Estimates for ideal, clean interfaces

CaCO$_{3}$(10$\bar{1}$4)–Y(0001) interface; estimated r²SCAN+rVV10 (remark: this method failed a lab check: a work of adhesion's change between two substrates); work of separation: 1 J/m²
hexagonal NiSb(10$\bar{1}$1)/L12 NbRh$_{3}$(110) interface; estimated r²SCAN+rVV10; work of separation: 3.31 J/m²
cubic MgS(100)/pyrochlore Gd$_{2}$Ti$_{2}$O$_{7}$(100) interface; estimated r²SCAN+rVV10; work of separation: 0.88 J/m²
hexagonal YB$_{2}$(10$\bar{1}$1)/hexagonal SrPd$_{5}$(0001) interface; estimated r²SCAN+rVV10; work of separation: 3.77 J/m²
Pb(001) on ZrSi(210) (FeB structure); estimated r²SCAN+rVV10 (remark: this method has passed no lab check, and failed one on pairs that react); work of separation: 1.29 J/m²
tetragonal La$_{2}$O$_{2}$Te(103)/rhombohedral CsICl$_{2}$(10$\bar{1}$1) interface; estimated r²SCAN+rVV10; work of separation: 1.11 J/m²
hexagonal NbB$_{2}$(11$\bar{2}$0)/orthorhombic InPO$_{4}$(011) interface; estimated r²SCAN+rVV10 (remark: this method failed a lab check: work of separation); work of separation: 1.47 J/m²
cubic AcH$_{2}$(111)/orthorhombic Sc$_{2}$S$_{3}$(001) interface; estimated r²SCAN+rVV10 (remark: this method failed a lab check: work of separation); work of separation: 1.15 J/m²
tetragonal TiAl$_{3}$(001)/hexagonal Nb$_{2}$AlC(0001) interface; estimated r²SCAN+rVV10; work of separation: 4.74 J/m²
bct In(001)/rhombohedral RbSmSe$_{2}$(10$\bar{1}$1) interface; estimated r²SCAN+rVV10 (remark: this method failed a lab check: work of separation); work of separation: 0.38 J/m²
tetragonal Nb$_{21}$S$_{8}$(100)/hexagonal MoSe$_{2}$(0001) interface; estimated r²SCAN+rVV10 (remark: this method failed a lab check: work of separation); work of separation: 1 J/m²
cubic Laves phase HfMo<sub>2</sub> (111)/orthorhombic lanthanum chromite (110) junction; estimated r²SCAN+rVV10 (remark: this method failed a lab check: work of separation); work of separation: 3.22 J/m²
cubic Mo$_{3}$Ga(111)/zircon TbVO$_{4}$(100) interface; estimated r²SCAN+rVV10 (remark: this method failed a lab check: work of separation); work of separation: 1.9 J/m²
orthorhombic YF$_{3}$(010)/B3 AlSb(110) interface; estimated r²SCAN+rVV10; work of separation: 0.5 J/m²
SrMoO$_{3}$(110)–Re(0001) interface; estimated r²SCAN+rVV10 (remark: this method has passed no lab check, and failed one on pairs that react); work of separation: 2.49 J/m²
rhombohedral NiCl$_{2}$(0001)/A-Nd$_{2}$O$_{3}$(0001) interface; estimated r²SCAN+rVV10; work of separation: 0.29 J/m²
In(101) on Si-ended CoSi(111) (FeSi structure); estimated r²SCAN+rVV10 (remark: this method has passed no lab check, and failed one on pairs that react); work of separation: 2.21 J/m²
P63/mmc C(0001) on Pnma SrCaGe(001); estimated r²SCAN+rVV10 (remark: this method failed a lab check: work of separation); work of separation: 0.56 J/m²
P6222 CrSi2(10-10) on F-43m ScPdSb(100); estimated r²SCAN+rVV10; work of separation: 2.74 J/m²
cubic BaSe(100)/trigonal SrSb$_{2}$O$_{6}$(10$\bar{1}$2) interface; estimated r²SCAN+rVV10; work of separation: 0.75 J/m²
orthorhombic perovskite BaTiO$_{3}$(010)/cubic CsPbF$_{3}$(110) interface; estimated r²SCAN+rVV10; work of separation: 0.87 J/m²
Pm-3m Pd3Sn(111) on P63/mmc Re(0001); estimated r²SCAN+rVV10; work of separation: 4.26 J/m²
I41/amd Sn(100) on R-3m Bi(0001); estimated r²SCAN+rVV10; work of separation: 0.53 J/m²
P212121 GeF2(100) on Fm-3m CaSe(100); estimated r²SCAN+rVV10; work of separation: 0.52 J/m²
cubic SrCl$_{2}$(110)/tetragonal LaOCl(001) interface; estimated r²SCAN+rVV10; work of separation: 0.29 J/m²
CsCl-type VTc(111)/chalcopyrite AgAlTe$_{2}$(110) interface; estimated r²SCAN+rVV10 (remark: this method failed a lab check: work of separation); work of separation: 2.45 J/m²
cubic TiN(100)/PbFCl-type NdSF(001) interface; estimated r²SCAN+rVV10 (remark: this method failed a lab check: work of separation); work of separation: 0.83 J/m²
tetragonal PdHg(110)/WC-type ZrTe(10$\bar{1}$0) interface; estimated r²SCAN+rVV10; work of separation: 0.84 J/m²
orthorhombic CaAg(010)/tetragonal Sn(110) interface; estimated r²SCAN+rVV10; work of separation: 1.63 J/m²
tetragonal TaP(001)/trigonal ZrTe$_{2}$(0001) interface; estimated r²SCAN+rVV10; work of separation: 2 J/m²
Fe2P-type Pd$_{2}$Si(0001)/fluorite-type PtIn$_{2}$(111) interface; estimated r²SCAN+rVV10; work of separation: 2.02 J/m²
cubic PtAl(100)/tetragonal CoPt(100) interface; estimated r²SCAN+rVV10; work of separation: 3.1 J/m²